Estimates, from a fitted model

# ML-estimated average volume per atom [Å³ per atom]; ML-estimated melting temperature T_m [K]; ML-estimated formation enthalpy [eV/atom]; ML-estimated linear thermal expansion coefficient [10⁻⁶/K]
AgAsO2 = 14.91 809 -0.96 19.3
NaRh2C5N9O12 = 15.29 606 -0.39 19.7
HgH4N2 = 10.85 502 -0.02 21.2
MgScPt = 18.68 1657 -0.91 13.6
NaRh3P = 14.83 1426 -0.51 13.0
SrBaYBiO6 = 15.27 2222 -2.73 9.2
CaGe2N2O10 = 13.05 860 -1.23 15.1
Ti4Cu1.5Co0.5O = 13.34 1605 -0.97 11.0
Sm3.88Gd0.12Au2O9 = 14.31 1974 -2.70 9.3
LiTa2ZnAgO7 = 11.55 1505 -2.42 10.4
SrMg2As2 = 25.0 1755 -1.08 13.7
SnC2NBr3 = 26.7 428 -0.07 27.1
C7H9Cl3GaP = 13.46 399 -0.21 29.0
Y2Ge6Pd = 19.52 1245 -0.63 13.5
CdNd2NiO5 = 13.22 1976 -2.60 11.3
Al2RhC4O4F7 = 15.18 608 -2.08 18.3
As1.4P0.6S3 = 24.7 585 -0.23 27.2
K2PH5O6 = 11.52 682 -1.73 29.2
Pr3PO7 = 14.17 2067 -3.54 9.8
HfMg2O6P = 11.47 1897 -3.24 6.9
Y2ScO4F = 13.49 2353 -4.00 9.2
Ca0.4Cd0.6O = 13.41 1851 -2.12 13.8
BaBiBO4 = 15.16 1344 -2.40 17.2
Fe3O23Pb8Sr4 = 13.70 1439 -1.64 10.0